* Cu₂InAlTe₄ in No. 121, zinc dopant on a copper site: ML-r2SCAN+rVV10 with HSE06 band edges (remark: further charges may be stable) ε(+/0) − E_v 1.2 eV
* tetragonal copper(I) sulfide, nickel dopant on a copper site: ML-r2SCAN with HSE06 band edges (remark: further charges may be stable) ε(+/0) − E_v 0.5 eV
* Bi₂OS₂ in No. 129, hydrogen interstitial: ML-HSE06 hybrid DFT (remark: further charges may be stable) ε(+/0) − E_v 1.3 eV
* Li₅InS₄ in No. 11, sulfur-on-lithium antisite defect: ML-r2SCAN+rVV10 with HSE06 band edges (remark: further charges may be stable) ε(+/0) − E_v 1.4 eV
* sodium zinc pyrophosphate in No. 14, phosphorus vacancy: ML-r2SCAN with HSE06 band edges (remark: further charges may be stable) ε(+/0) − E_v 2.1 eV
* ordered Sn₀.₇₅Ge₀.₂₅O₂ in No. 71, aluminum dopant on a germanium site: ML-DD-RSH-CAM (remark: further charges may be stable) ε(+/0) − E_v 0.9 eV
* Mg₆SeS₅ in No. 12, chlorine dopant on a sulfur site: ML-r2SCAN with HSE06 band edges (remark: further charges may be stable) ε(+/0) − E_v 3.5 eV
* Sr₆MgZr(BO₃)₆ in No. 148, nitrogen dopant on an oxygen site: ML-r2SCAN with HSE06 band edges (remark: further charges may be stable) ε(+/0) − E_v 0.8 eV
* Gd₃OSF₅ in No. 6, native gadolinium interstitial: ML-r2SCAN with HSE06 band edges (remark: further charges may be stable) ε(+/0) − E_v 3.8 eV
* Ge(SO₃)₂ in No. 14, chlorine dopant on an oxygen site: ML-DD-RSH-CAM (remark: further charges may be stable) ε(+/0) − E_v 3.7 eV
* Ag2MgSnS4 in I-4, Ga on Mg's site: ML-HSE06 hybrid DFT (remark: further charges may be stable) ε(+/0) − E_v 1.9 eV
* Ga7AlAs8 in F-43m, Si on Al's site: ML-HSE06 hybrid DFT (remark: further charges may be stable) ε(+/0) − E_v 1.5 eV
* nickel orthosilicate in No. 14, silicon vacancy: ML-HSE06 hybrid DFT (remark: further charges may be stable) ε(+/0) − E_v 1.0 eV
* MgZnSe2 in Cm, Al on Zn's site: ML-r2SCAN+rVV10 with HSE06 band edges (remark: further charges may be stable) ε(+/0) − E_v 2.9 eV
* Sc3Ga5O12 in Ia-3d, Zr on Sc's site: ML-r2SCAN with HSE06 band edges (remark: further charges may be stable) ε(+/0) − E_v 4.7 eV
* RbNa₂P₃O₉ in No. 2, fluorine dopant on an oxygen site: ML-r2SCAN with HSE06 band edges (remark: further charges may be stable) ε(+/0) − E_v 4.4 eV
* zirconium dioxide in No. 14, niobium dopant on a zirconium site: ML-r2SCAN with HSE06 band edges (remark: further charges may be stable) ε(+/0) − E_v 3.7 eV
* NbRuSb in No. 216, sulfur dopant on an antimony site: ML-r2SCAN with HSE06 band edges (remark: further charges may be stable) ε(+/0) − E_v 1.0 eV
* CaGeO3 in Pnma, Mn on Ca's site: ML-HSE06 hybrid DFT (remark: further charges may be stable) ε(+/0) − E_v 1.7 eV
* MgSeO4 in Cmcm, Cl on O's site: ML-r2SCAN with HSE06 band edges (remark: further charges may be stable) ε(+/0) − E_v 2.8 eV
* CaB₄S₇ in No. 31, chlorine dopant on a sulfur site: ML-HSE06 hybrid DFT (remark: further charges may be stable) ε(+/0) − E_v 2.8 eV
* MgZn₂O₃ in No. 44, aluminum dopant on a magnesium site: ML-r2SCAN with HSE06 band edges (remark: further charges may be stable) ε(+/0) − E_v 3.2 eV
* NiY₂F₈ in No. 14, fluorine vacancy: ML-HSE06 hybrid DFT (remark: further charges may be stable) ε(+/0) − E_v 5.2 eV
* LiMg₂RuH₇ in No. 194, scandium dopant on a magnesium site: ML-r2SCAN with HSE06 band edges (remark: further charges may be stable) ε(+/0) − E_v 3.9 eV